{"compound": "Al3Ni2", "space_group": "R-3m", "system": "(01-12) surface", "method": "ML-r2SCAN", "electron work function [eV]": 4.4}
{"compound": "Y7Tm2Bi28Te15", "space_group": "R-3m", "system": "(0001) surface", "method": "ML-PBEsol", "electron work function [eV]": 5.0}
{"compound": "tetragonal ZrPd₈", "space_group": "I4/mmm, No. 139", "system": "(110) facet", "method": "ML-r2SCAN", "electron work function [eV]": 4.8}
{"compound": "tetragonal Hf₄Se", "space_group": "I4̄2d, No. 122", "system": "(213) facet", "method": "ML-r2SCAN", "electron work function [eV]": 3.6}